| Compound | Space group | Functional | Hole-polaron binding energy Eb [meV] |
|---|---|---|---|
| BaYAgTe₂Se | #63 | ML-r²SCAN+rVV10 and r²SCAN | 23.5 |